Estimates from a network trained on simulations (not simulated directly)

Calculations on the CdS₁₋ₓTeₓ (x = 0.25)/In₀.₃₁₂₅Al₀.₁₈₇₅Ga₀.₅As₀.₄₃₇₅Sb₀.₅₆₂₅ heterojunction (substrate: GaSb(001)) with ML-HSE06 with spin–orbit coupling (remark: this method failed a lab check) yield a band offset VBM(CdS₀.₇₅Te₀.₂₅) − VBM(In₀.₃₁₂₅Al₀.₁₈₇₅Ga₀.₅As₀.₄₃₇₅Sb₀.₅₆₂₅) of -1.04 eV.